crystal; symmetry; theory; remark; highest optical phonon frequency at Γ [cm^-1]
RaCa2P2O8; R-3; ML-r2SCAN; without LO-TO splitting; 1071
ZnYF5; C2/c; ML-r2SCAN+U; without LO-TO splitting; 554
TiTa3N4; R-3m; ML-r2SCAN; without LO-TO splitting; 583
YGd3Sb3AsO16; P-6m2; ML-r2SCAN; without LO-TO splitting; 764
Pt12V; R-3m; ML-r2SCAN; without LO-TO splitting; 234
InBS3; P6_1; ML-r2SCAN+rVV10; without LO-TO splitting; 826
CrInBi2O6; P2_1/c; ML-r2SCAN+U; without LO-TO splitting; 621
Sc2GeTe4; C2/m; ML-r2SCAN; without LO-TO splitting; 241
NaKRb2O2; Ibam; ML-r2SCAN+rVV10; without LO-TO splitting; 358
CaAs2O6; P-31m; ML-PBEsol+U; without LO-TO splitting; 731
AlMn21Si8; P3m1; ML-r2SCAN; without LO-TO splitting; 393
Rb2SiSe3S3; C2/m; ML-r2SCAN+rVV10; without LO-TO splitting; 573
Li2BaMgP2O8; P-3; ML-r2SCAN; without LO-TO splitting; 1110
Ti3Cu3Li5GeO12; P-1; ML-r2SCANh; without LO-TO splitting; 772
MnZnMgF6; P-31c; ML-r2SCAN+U; without LO-TO splitting; 506
Zn3AuV2Ti3Li2; Imm2; ML-HSEsol; without LO-TO splitting; 428